ML estimates for materials that may not exist

ML-r²SCAN+rVV10 predicts that a (20-1) slab of Ca2NbN3 (calcium niobium nitride) (C2/c, #15) has a γ_surf of 1.10 J/m².

ML-r2SCAN gives the (100) surface of ZnAl2GeN4 (Pmc21) a γ_surf of 2.21 J/m².